Surrogate-model predictions

According to estimated r2SCAN+rVV10, Ti2AlN(0001) on KLaO2(10-14) (remark: this method failed a lab check: work of separation) has a work of interfacial separation of 0.89 J/m2. At the estimated r2SCAN+rVV10 level, NdGa2(0001) on ZrSi2(010) shows a work of interfacial separation of 3.25 J/m2. At the estimated r2SCAN+rVV10 level, PdCu3(110) on RuP2(001) (remark: this method failed a lab check: work of separation) shows a work of interfacial separation of 2.93 J/m2. According to estimated r2SCAN+rVV10, AcH2(110) on rhombohedral LaAlO3(11-20) (remark: this method failed a lab check: work of separation) has a work of interfacial separation of 1.16 J/m2. According to estimated r2SCAN+rVV10, ScB12(110) on Sc4C3(110) (remark: this method failed a lab check: work of separation) has a work of interfacial separation of 3.86 J/m2. At the estimated r2SCAN+rVV10 level, Ta5N6(0001) on InSe(0001) (P63/mmc) (remark: this method failed a lab check: work of separation) shows a work of interfacial separation of 1.42 J/m2. According to estimated r2SCAN+rVV10, YCu5(0001) on FeAs2(010) (remark: this method failed a lab check: work of separation) has a work of interfacial separation of 2.47 J/m2. According to estimated r2SCAN+rVV10, P4132 Nb3Al2C(110) on P4mm BaTiO3(110) (remark: this method failed a lab check: work of separation) has a work of interfacial separation of 1.97 J/m2. At the estimated r2SCAN+rVV10 level, Mn2Au(110) on tetragonal BaTiO3(210) (remark: this method failed a lab check: work of separation) shows a work of interfacial separation of 1.49 J/m2. At the estimated r2SCAN+rVV10 level, A15 W(110) on Rb2SnCl6(110) (remark: this method failed a lab check: work of separation) shows a work of interfacial separation of 1.43 J/m2. According to estimated r2SCAN+rVV10, Pb(110) on BeP2(110) (remark: this method failed a lab check: work of separation) has a work of interfacial separation of 0.68 J/m2. According to estimated r2SCAN+rVV10, Nb(110) on top of BaWO4(001) (remark: this method failed a lab check: a work of adhesion's change between two substrates) has a work of separation (WoS) of 1.47 J/m2. At the estimated r2SCAN+rVV10 level, NaN3(01-12) on ferroelectric orthorhombic HfO2(100) shows a work of interfacial separation of 0.92 J/m2. According to estimated r2SCAN+rVV10, ScPdSb(110) on Ca2Nb2O7(110) has a work of interfacial separation of 0.96 J/m2. According to estimated r2SCAN+rVV10, CeO2(111) on SiO2(110) (I-42d) has a work of interfacial separation of 2.08 J/m2. At the estimated r2SCAN+rVV10 level, P-62m TaN(11-20) on Fm-3m NbN(100) shows a work of interfacial separation of 2.5 J/m2. At the estimated r2SCAN+rVV10 level, I4/mmm Pt2Si(100) on Pnnm RuP2(010) (remark: this method failed a lab check: work of separation) shows a work of interfacial separation of 2.44 J/m2. According to estimated r2SCAN+rVV10, LaYO3(100) on BaBiO3(111) has a work of interfacial separation of 1.61 J/m2. According to estimated r2SCAN+rVV10, P6/mmm LaCu2(0001) on F-43m GaP(111)B (remark: this method failed a lab check: work of separation) has a work of interfacial separation of 2.3 J/m2. According to estimated r2SCAN+rVV10, Fm-3m ZrN(100) on Pm-3m SrHg(100) has a work of interfacial separation of 1.39 J/m2. According to estimated r2SCAN+rVV10, SnF4(001) on PdS2(001) has a work of interfacial separation of 0.26 J/m2. According to estimated r2SCAN+rVV10, Ti6O(0001) on PtIn2(110) has a work of interfacial separation of 3.28 J/m2. According to estimated r2SCAN+rVV10, AlB2(0001) on Cu2O(111) (remark: this method failed a lab check: work of separation) has a work of interfacial separation of 2.68 J/m2. According to estimated r2SCAN+rVV10, Ru(10-10) on CsCl(100) (remark: this method failed a lab check: work of separation) has a work of interfacial separation of 0.86 J/m2.